Compound; Space group; System; Method; Remark; Result
monolayer SnSe2 on TiC(100); -; -; ML-r2SCAN+rVV10 with HSE06 band edges; this method failed a lab check; n-type SBH 0.08 eV
ErOBr; R-3m; -; ML-r²SCAN; without LO-TO splitting; highest phonon wavenumber at q = 0 (without LO–TO splitting) 507 cm⁻¹
CdSrPH; R-3m; -; ML-r²SCAN; -; estimated band gap 1.68 eV
Cd(0001)/rock salt-type CaO(001) interface; -; -; ML-r2SCAN+rVV10 with HSE06 band edges; -; n-type SBH 2.73 eV
amorphous Ge–Se–S (15 at.% Ge, 40 at.% Se and 45 at.% S); -; -; ML-HSE06; a learned potential made the glass; estimated band gap excluding tail states 2.72 eV
amorphous Hf-Al-O-N (cation ratio Hf:Al = 57:43, N/(N+O) = 0.94); -; -; ML-r2SCAN with HSE06's shift; "a learned potential made the glass; this method failed a lab check"; estimated Eg (Tauc) 3.10 eV
In0.1875Ga0.8125As/In0.0625Al0.9375P on Si(110); -; -; ML-HSE06 with spin–orbit coupling; this method failed a lab check; Ev(In0.1875Ga0.8125As) - Ev(In0.0625Al0.9375P) 1.31 eV
Cd0.4375Mg0.5625S/In0.5Al0.5P heterojunction on a (001) GaP substrate; -; -; ML-HSE06 with spin–orbit coupling; this method failed a lab check; Ev(Cd0.4375Mg0.5625S) - Ev(In0.5Al0.5P) -1.29 eV
amorphous Si43Ga41Co16 oxide; -; -; ML-r2SCAN+rVV10; a learned potential made the glass; formation energy per atom -2.44 eV atom⁻¹
NbNd2RbO6; P31m; at a temperature of 300 K; ML-r²SCAN; -; isotope-pure lattice thermal conductivity (LTC) 3.5 W/m·K
V2SnO4; P21/c; (100) face; ML-r2SCAN+U+rVV10; -; surface energy σ 0.58 J m-2
fcc Pd; -; dilute Ti dopant; ML-r²SCAN; -; impurity solution energy relative to its pure element -3.23 eV